Estimates, from a fitted model

Each compound, then its ML-estimated formation enthalpy [eV/at.]
thallium aluminum silicide (Tl2AlSi3) is 0.14
bismuth arsenide is -0.04
manganese barium arsenide (Mn0.75Ba0.25As0.968) is -0.61
Na2H2NO5 is -1.1
ZrGeCo2 is -0.60
MgAl2 is -0.04
Cs2SnSe2Cl2 is -1.4
CaPt(BO3)2 is -2.3
AsCI is 0.70
manganese chromium telluride (MnCr4Te7) is -0.42
Cs2NaI3 is -1.7
technetium lithium oxide (TcLiO4) is -1.7
Sc3CrCoRh3O13 is -2.2
erbium cobalt germanide (ErCoGe2) is -0.63
lanthanum calcium manganese oxide (La0.86Ca0.14MnO3) is -3.0
Y3Ge4 is -0.8
tantalum silver palladium oxide (TaAg2Pd3O2) is -0.9
cesium sulfide (Cs3S4) is -1.1
PtF2 is -1.2
Hf2CsCl9 is -2.2
dysprosium vanadium sulfide (DyVS4) is -1.4
hafnium bromide (HfBr) (Fm-3m, #225) is -1.1
indium trichloride is -1.4
gadolinium cobalt copper oxide (GdCo0.6Cu0.4O2.968) is -2.5
Zr-Cu compound Zr2Cu7 (C2/m, #12) is -0.17
Li2Mn9B6O19 is -2.4
Mg2As0.77P1.23O7 is -2.6
Nb-Ni compound Nb7.29Ni5.71 is -0.21
vanadium cobalt oxide (V4CoO11) is -2.2
Nb-Fe compound NbFe4 is -0.08
ordered In0.75Al0.25 is -0.01
Ti2GeRu3 is -0.76